Estimates for ideal, clean interfaces

At the estimated r²SCAN+rVV10 level, a film of NbIr(100) on TiN(100) shows a work of separation of 3.29 J/m².

According to estimated r²SCAN+rVV10, an Al(111)/MgWO<sub>4</sub>(−111) (wolframite structure) stack (remark: this method failed a lab check: a work of adhesion's change between two substrates) has a work of separation of 0.9 J/m².

At the estimated r²SCAN+rVV10 level, a film of Os(0001) on V<sub>5</sub>Si<sub>3</sub>(101) shows a work of separation of 5.34 J/m².

At the estimated r²SCAN+rVV10 level, a film of hexagonal YSi<sub>2</sub>(11-20) on MnPt(110) shows a work of separation of 3.19 J/m².

According to estimated r²SCAN+rVV10, a film of PdCu<sub>3</sub>(100) on Ca<sub>3</sub>VN<sub>3</sub>(100) (remark: this method failed a lab check: work of separation) has a work of separation of 1.31 J/m².

According to estimated r²SCAN+rVV10, P4/mmm FePt(100) on I4/mcm Mo2B(211) has a work of separation of 4.83 J/m².

According to estimated r²SCAN+rVV10, a film of Rh(110) on K(110) has a work of separation of 1.4 J/m².

According to estimated r²SCAN+rVV10, Zr5Ge3(10-10) [P63/mcm]/Rb2PtCl6(110) [Fm-3m] (remark: this method failed a lab check: work of separation) has a work of separation of 2.34 J/m².

At the estimated r²SCAN+rVV10 level, a film of Ru(10-10) on CoB(001) shows a work of separation of 5.04 J/m².

According to estimated r²SCAN+rVV10, a Pb(001)/RhSi(001) (FeSi structure) stack (remark: this method has passed no lab check, and failed one on pairs that react) has a work of separation of 1.44 J/m².

At the estimated r²SCAN+rVV10 level, a film of BaSnO<sub>3</sub>(110) on CoO(100) shows a work of separation of 1.23 J/m².

According to estimated r²SCAN+rVV10, a film of Cu<sub>2</sub>SnS<sub>3</sub>(010) on rhombohedral LaAlO<sub>3</sub>(11-20) has a work of separation of 1.06 J/m².

According to estimated r²SCAN+rVV10, P42/mnm IrO2(110) on Cmc21 Mg2PN3(100) (remark: this method failed a lab check: work of separation) has a work of separation of 1.5 J/m².

According to estimated r²SCAN+rVV10, a film of Sr<sub>3</sub>GaN<sub>3</sub>(0001) on MgGeO<sub>3</sub>(11-1) has a work of separation of 1.74 J/m².

At the estimated r²SCAN+rVV10 level, P6/mmm HfB2(10-11) on F-43m SiGe(110) (remark: this method failed a lab check: work of separation) shows a work of separation of 2.55 J/m².

According to estimated r²SCAN+rVV10, a film of hexagonal CdS(0001)A on NaYS<sub>2</sub>(0001) has a work of separation of 0.71 J/m².

At the estimated r²SCAN+rVV10 level, a film of NiAl(110) on RbErO<sub>2</sub>(0001) (remark: this method failed a lab check: work of separation) shows a work of separation of 0.35 J/m².

At the estimated r²SCAN+rVV10 level, a film of Ag<sub>3</sub>Sn(100) on Th(111) shows a work of separation of 2.32 J/m².

According to estimated r²SCAN+rVV10, a film of V<sub>8</sub>N(100) on PtGe<sub>2</sub>(101) has a work of separation of 4.02 J/m².

According to estimated r²SCAN+rVV10, a film of Co<sub>2</sub>MnSi(110) on TaRu(110) has a work of separation of 4.53 J/m².

At the estimated r²SCAN+rVV10 level, a film of ThTe(110) on LaMg(111) shows a work of separation of 1.42 J/m².

According to estimated r²SCAN+rVV10, P63/mmc Cr2AlC(0001) on P63/mmc Nb4AlC3(0001) has a work of separation of 5.33 J/m².

At the estimated r²SCAN+rVV10 level, Pnma IrSi(101) on R-3m RbDyO2(10-14) (remark: this method failed a lab check: work of separation) shows a work of separation of 1.09 J/m².

According to estimated r²SCAN+rVV10, Pnma Co2Si(100) on P42/nmc ZrO2(001) (remark: this method failed a lab check: work of separation) has a work of separation of 2.07 J/m².